Surrogate-model predictions

With ML-estimated HSE06, we obtain for the Y_{B}-F_{N} associate in cubic BN (F-43m) a complex binding energy for (F_{N}–Y_{B})^{+} formed from F_{N}^{+} + Y_{B}^{0} (positive if bound) of 2.06 eV.
Calculations on Br on N's site next to a vacancy of N in wurtzite AlN (P63mc) with ML-estimated HSE06 (remark: shallow levels aren't counted) yield an E_c − ε(3+/2+) of 2.7 eV.
Calculations on the Y_{Hf}-Te_{O} associate in monoclinic HfO2 (P2_1/c) with estimated HSE06 (remark: shallow levels aren't counted) yield an ε(7+/5+) − E_v of 0.6 eV.
Calculations on the Ga_{i}-Nb_{Ga} associate in GaN with estimated HSE06 yield a complex binding energy for (Nb_{Ga}–Ga_{i})^{5+} formed from Nb_{Ga}^{2+} + Ga_{i}^{3+} (positive if bound) of -2 eV.
Calculations on the Cu_{Zr}-Ca_{Zr} associate in monoclinic HfZrO4 (Pc) (chemically ordered alloy) with ML-estimated HSE06 yield a complex binding energy for (Ca_{Zr}–Cu_{Zr})^{0} formed from Ca_{Zr}^{0} + Cu_{Zr}^{0} (positive if bound) of 1.13 eV.
With surrogate HSE06, we obtain for the N_{O}-Ge_{Al} associate in theta-Al2O3 (remark: shallow levels aren't counted) an ε(0/2-) − E_v of 6.1 eV.
Calculations on I migration by the vacancy mechanism in SiC (F-43m) (3C, on C's site, paired with a vacancy of C, charge 0) with ML-estimated HSE06 yield a migration barrier of 5.15 eV.
Calculations on the Te_{O}-F_{O} associate in bixbyite In2O3 with estimated HSE06 yield a complex binding energy for (F_{O}–Te_{O})^{3+} formed from F_{O}^{+} + Te_{O}^{2+} (positive if bound) of -0.31 eV.
With ML-r²SCAN, we obtain for Fe_{i} diffusion in α-quartz GeO2 (+1 charge state) a migration barrier of 0.21 eV.
Calculations on the C_{i}-Cl_{O} associate in monoclinic Ga2O3 with ML-HSE06 yield a complex binding energy for (Cl_{O}–C_{i})^{3+} formed from Cl_{O}^{+} + C_{i}^{2+} (positive if bound) of -1 eV.
Calculations on Na on In's site next to Sn on In's site in zinc-blende InP (F-43m) with ML-HSE06 yield a complex binding energy for neutral defects (positive if bound) of 1.6 eV.
Calculations on the Y_{Si}-Ga_{Si} associate in alpha-quartz SiO2 with ML-HSE06 yield a complex binding energy for neutral defects (positive if bound) of 1.19 eV.
With estimated HSE06, we obtain for the In_{Si}-Co_{Si} associate in Si (remark: shallow levels aren't counted) an ε(0/-) − E_v of 0.82 eV.
Calculations on the Fe_{i}-Zr_{Mg} associate in MgO with ML-predicted HSE06 yield a complex binding energy for (Zr_{Mg}–Fe_{i})^{5+} formed from Zr_{Mg}^{2+} + Fe_{i}^{3+} (positive if bound) of -2.36 eV.
Calculations on the Zn_{Mo}-Cl_{S} associate in molybdenite (MoS2) (P6_3/mmc) with ML-HSE06 yield a complex binding energy for n-type limit, E_F = E_c (positive if bound) of 1.23 eV.
Calculations on C migration by the vacancy mechanism in ZrSiO4 (I41/amd) (zircon-type, on O's site, paired with a vacancy of O, charge -2) with ML-predicted r²SCAN yield a migration barrier of 3.85 eV.
Calculations on Cd_{i} diffusion in bulk 2H-WSe2 (+2 charge state) with ML-estimated r²SCAN yield a migration barrier of 0.82 eV.
Calculations on the Li_{i}-S_{As} associate in GaAs with estimated HSE06 (remark: shallow levels aren't counted) yield an ε(2+/0) − E_v of 1.14 eV.
With estimated r²SCAN, we obtain for S migration by the interstitial mechanism in SnO (P4/nmm) (tetragonal, charge -2) a migration barrier of 0.45 eV.
Calculations on a defect pair of the vanadium interstitial and Ta on the B site in cubic BAs (F-43m) with ML-predicted HSE06 yield a complex binding energy for (Ta_{B}–vanadium_{i})^{3+} formed from Ta_{B}^{2+} + vanadium_{i}^{+} (positive if bound) of -0.52 eV.
With estimated HSE06, we obtain for Cl on C's site next to Ti on C's site in C (Fd-3m) (remark: shallow levels aren't counted) an ε(3+/2+) − E_v of 0.96 eV.
Calculations on the Mn_{Si}-C_{N} associate in orthorhombic Si2N2O (Cmc2_1) with ML-HSE06 yield a complex binding energy for (C_{N}–Mn_{Si})^{2-} formed from C_{N}^{-} + Mn_{Si}^{-} (positive if bound) of -0.92 eV.
Calculations on N migration by the interstitial mechanism in GaP (F-43m) (zinc-blende, charge +2) with ML-estimated r²SCAN yield a migration barrier of 1.31 eV.
With surrogate HSE06, we obtain for Se on O's site next to interstitial H in wurtzite BeO (P63mc) (remark: shallow levels aren't counted) an E_c − ε(+/-) of 3.97 eV.